Within ML-DFT-r2SCAN, intermetallic La6AgAu (I4/mmm) is found to have a states at Fermi level of 0.98 per eV per atom.

lanthanum lutetium fluoride (LaLuF6) (Cc) was studied in ML-DFT-r2SCAN, where its hydrostatic bulk modulus equals 91 GPa.